Predictions of a model fitted to DFT for real and hypothetical materials (not calculations):

- LiZnGaF6 (P321), (11-21) surface: ML-r2SCAN surface energy 0.70 J m⁻²
- CuBSe2 (Pna21), Br on Se's site: ML-HSE06 (remark: further charges may be stable) (+/0) charge transition level above the VBM 1.35 eV
- tetragonal CuBSe₂(101) on orthorhombic BaZnOS(110): ML-r²SCAN+rVV10 (remark: this method failed a lab check) work of separation 1.14 J m⁻²
- δ-Ni₂Si(100) on rhombohedral AgScO₂(011̄2): ML-r²SCAN+rVV10 (remark: this method failed a lab check) work of separation 1.90 J m⁻²
- monoclinic Ba₂Ge₂Cd (C2/c), (001) surface plane: ML-r2SCAN electron work function 2.57 eV
- tetragonal Zn₃P₂(001) on orthorhombic CrB(010): ML-r²SCAN+rVV10 (remark: this method failed a lab check) work of separation 2.86 J m⁻²
- amorphous SiO2/HfO2 with an oxide layer of 75% Li and 25% Ta: ML-r2SCAN (remark: a learned potential made the glass; this method failed a lab check; the HfO2 is largely crystalline) threshold voltage shift -0.818 V
- amorphous As82Al18 oxynitride with 28% N: an ML model of a learned potential volumetric mass density 3.88 g/cm³
- tetragonal AgSn₂Bi (P4/mmm), (001) surface plane: ML-r²SCAN+rVV10 surface energy 0.52 J m⁻²
- monoclinic PrCoC₂ (Cc), (010) surface plane: ML-r2SCAN surface energy 1.66 J m⁻²
- hexagonal BaIn₂O₄ (P6₃): ML-r²SCAN+U, with HSE06's ε∞ low-frequency dielectric constant 11.3
- amorphous Sn40In38Zn12Mg10 oxide: ML-r2SCAN (remark: a learned potential made the glass) low-frequency dielectric constant 15.0
- Na2Ta4O11 (R-3c), W on Ta's site: ML-r²SCAN with HSE06 band edges (remark: further charges may be stable) (+/0) charge transition level above the VBM 3.95 eV
- orthorhombic CeZr₂N₄ (Cmcm), (001) surface plane: ML-r2SCAN surface energy 1.53 J m⁻²
- rhombohedral Rb₇Ge₂O₇(NO₃) (R3): ML-r2SCAN predicted band gap Eg 1.58 eV
- orthorhombic Y₃Pt₂Rh₃ (Cmcm), (110) surface plane: ML-r2SCAN surface energy 1.58 J m⁻²
- monoclinic Ce(SeO₃)₂ (P2₁/c), T = 300 K: ML-r2SCAN isotopically pure lattice thermal conductivity 2.00 W/(m K)
- tetragonal Ag₂CuGeSe₄ (I4̄2m), (110) surface plane: ML-r²SCAN+rVV10 electron work function 5.74 eV
- RuAl(110)–SrHfO₃(001) (orthorhombic perovskite type) interface: ML-r²SCAN+rVV10 with HSE06 band edges Schottky barrier to the conduction band 2.07 eV
- monoclinic Ba₂PdPb (P2₁/m), (102̄) surface plane: ML-r2SCAN electron work function 2.39 eV
- amorphous Sn55Ni41Hf4 oxide: ML-r2SCAN (remark: a learned potential made the glass) low-frequency dielectric constant 14.5
- junction between GaAs₀.₃₇₅Sb₀.₆₂₅ and GaAs₀.₁₈₇₅Sb₀.₈₁₂₅, pseudomorphic on InP(001): ML-HSE06 with spin–orbit coupling (remark: this method failed a lab check) VBO (first layer relative to the second layer) -0.17 eV
- Mg2HF3 (Amm2): ML-r2SCAN r2SCAN-calculated ε_inf 2.14
- rhombohedral K₃Cu₃Sb₂ (R3̄m), potassium vacancy diffusion, path: the easiest: ML-HSE06 on a learned potential's paths migration barrier 0.28 eV